* melt-quenched amorphous Si–Hf–O (19.7 at.% Si, 13.7 at.% Hf and 66.7 at.% O): ML-r2SCAN+rVV10 (remark: a learned potential made the glass) mass density ρ_m 4.9 g/cm³
* amorphous Al83Mn17 oxynitride with 42% N: ML-r2SCAN+rVV10 (remark: a learned potential made the glass) mass density ρ_m 3.5 g/cm³
* amorphous W80N14Ni6: ML-r2SCAN (remark: a learned potential made the glass) mass density ρ_m 16.6 g/cm³
* melt-quenched amorphous Sc–Hf–Zr–O–N (18.5 at.% Sc, 16.2 at.% Hf, 3.9 at.% Zr, 48.5 at.% O and 12.9 at.% N): ML-r2SCAN+rVV10 (remark: a learned potential made the glass) mass density ρ_m 6.7 g/cm³
* amorphous Si8Sb5Te65Se22: ML-r2SCAN+rVV10 (remark: a learned potential made the glass) mass density ρ_m 5.2 g/cm³
* amorphous Sb60In34Mg6 oxide: ML-r2SCAN+rVV10 (remark: a learned potential made the glass) mass density ρ_m 6.2 g/cm³
* melt-quenched amorphous GeTeS (atomic ratio Ge:Te:S = 43:15:42): ML-r2SCAN+rVV10 (remark: a learned potential made the glass) mass density ρ_m 3.9 g/cm³
* melt-quenched amorphous Hf–Ge–O–N (23.5 at.% Hf, 15 at.% Ge, 30.8 at.% O and 30.8 at.% N): ML-r2SCAN+rVV10 (remark: a learned potential made the glass) mass density ρ_m 8.1 g/cm³